Machine-learning estimates, not calculations

When P-3m1 SiTe2(0001) on P3221 CaIr2P2(0001) is calculated with surrogate r2SCAN+rVV10 (remark: this method failed a lab check: work of separation), the ideal work of separation is 1.34 J/m^2.